| formula | space group | theory | remark | result |
|---|---|---|---|---|
| AgKSe₂ | Pmmn | ML-HSE06 hybrid DFT | - | predicted lowest direct bandgap 1.29 eV |
| CaClAt | P4/nmm | ML-r²SCAN+rVV10 shifted to the HSE06 gap | - | V-number 23.2 |
| Ta3B3Ir | Cmcm | ML-r2SCAN meta-GGA | probably metallic, and in good metals electrons carry most of the heat | minimum lattice thermal conductivity κ_min 1.38 W/mK |
| PbHfGe₂O₇ | C2 | ML-r²SCAN shifted to the HSE06 gap | - | photon energy hν at the 1 per micron onset of direct absorption 4.94 eV |
| Rb₂NaCBr₆ | P3̄m1 | ML-r²SCAN + spin-orbit coupling | - | linear-in-k valence-band spin-splitting parameter 0.0000 eV Å |
| Zr₃Ge | I4̄ | ML-r2SCAN meta-GGA | - | modulus of elasticity in tension 145 GPa |
| Al0.8125Ga0.1875P/Zn0.4375Mg0.5625S0.9375Te0.0625 on GaAs0.34P0.66(110) | - | ML-HSE06 + spin-orbit coupling | - | predicted E_g(Al₀.₈₁₂₅Ga₀.₁₈₇₅P) 2.24 eV |
| Na2InAuF8 | Cmc21 | ML-r2SCAN meta-GGA | - | lattice vibrational free energy at 200 K 28.9 meV per atom |
| Hf₄Be₄AlGe₃ | P6̄m2 | ML-r2SCAN meta-GGA | - | smallest principal Drude plasma energy ħω_p 2.88 eV |
| TiCuLa₂ | R3m | ML-r2SCAN meta-GGA | - | hyperbolic bandwidth 0.000 eV |
| ruthenium aluminide (110)–lithium oxide (110) interface | - | ML-r²SCAN+rVV10 | - | interfacial separation 2.18 Å |
| TiV2Co6Rh3 | Cc | ML-r2SCAN meta-GGA | - | −Re(ε)/Im(ε) at a wavelength of 633 nm 0.02 |